# Approximate values from a learned model for known or invented materials (not first-principles results)

Compound  Symmetry  System  Theory  Remark  Result
cubic PrH2(110)/cubic PtP2(110)  -  -  ML-r2SCAN+rVV10 with HSE06 band edges  this method failed a lab check; 4f levels left out  Schottky barrier Φ_n 0.91 eV
monoclinic K2WMo2O10  P21, No. 4  -  ML-r2SCAN meta-GGA  -  formation energy -2.26 eV per atom
junction between BaTiO3 and KNb0.5Ta0.5O3 (substrate: SrTiO3(001))  -  -  an ML model of a dielectric-dependent hybrid+SOC  this method failed a lab check  conduction-band offset (KTa0.5Nb0.5O3 minus BaTiO3) -0.28 eV
triclinic Cs2TlCaBr6  P-1, No. 2  -  ML-r2SCAN+rVV10  -  estimated band-gap energy 0.36 eV
MoSi2/H-terminated diamond(001) Schottky junction  -  -  ML-r2SCAN with HSE06 band edges  this method failed a lab check  Schottky barrier Φ_n 4.91 eV
orthorhombic perovskite-structured LaGaO3(120)–Co(0001) interface  -  -  ML-r2SCAN+rVV10  this method failed a lab check  interfacial work of separation 1.47 J/m^2
C24H24SbAs6O4  P-1  -  ML-r2SCAN+rVV10  -  electron effective mass 4.7 mₑ
monoclinic BaIn2As2  P21/m, No. 11  H in an interstitial position, at the chemical potential limit most favorable to the defect  ML-r2SCAN+rVV10 with HSE06 band edges  further charges may be stable  formation energy for E_F in the middle of the band gap 1.36 eV
junction between AlSb and Zn0.625Mg0.375Se0.1875Te0.8125 (substrate: InAs(001))  -  -  ML-HSE06+SOC  this method failed a lab check  valence-band offset (AlSb minus Zn0.625Mg0.375Se0.1875Te0.8125) 0.80 eV
triclinic K3Sc2USb4Se11S  P-1, No. 2  -  ML-HSE06 hybrid DFT  -  estimated band-gap energy 1.65 eV
tetragonal InGaSb2(100) [zincblende (110)]/orthorhombic BiF3(010) junction  -  -  ML-r2SCAN+rVV10 with HSE06 band edges  -  valence-band offset (InGaSb2 minus BiF3) 4.72 eV
tetragonal germanium ditelluride  I-42d, No. 122  calculated at 300 K  ML-r2SCAN+rVV10  -  phonon thermal conductivity of the isotopically pure crystal 1.37 W/m·K
tetragonal Zr5NbIn2  I4/mmm, No. 139  -  ML-r2SCAN meta-GGA  -  ħω_p 3.27 eV
tetragonal Hf2MnFe5B2  P4/mbm, No. 127  (110) facet  ML-r2SCAN meta-GGA  -  E_vac − E_F 4.13 eV
tetragonal Mg30BaZnO32  P4/mmm, No. 123  -  ML-r2SCAN meta-GGA  -  static dielectric constant κ 12.3
trigonal LiPd2Se3  P-3m1, No. 164  (0001) facet  an ML model of the study of adsorption in HSE06+D4 (starting from r2SCAN's structures)  -  HSE06+D4 adsorption energy of oxygen 2.28 eV